Properties predicted by machine learning for possibly hypothetical materials (not first-principles results)

Compound, Space group, Case, Functional, Work function [eV]
Zr5PtW6N14, P-3m1, (0001) surface, ML-r2SCAN, 5.50
(001)-oriented BaPt5Sn3 surface, Cmcm, -, ML-r2SCAN, 3.64